Surrogate-model predictions

surrogate HSE06 predicts that P on Ga's site next to interstitial As in cubic GaAs has a pair binding energy for a Fermi level at mid-gap of 1.55 eV.